Machine-learning estimates, not calculations

Pt3Sn(111) on HfC(001) (rock salt structure)
functional: estimated r2SCAN+rVV10
remark: this method has passed no lab check, and failed one on pairs that react
work of separation (WoS): 2.6 J m⁻²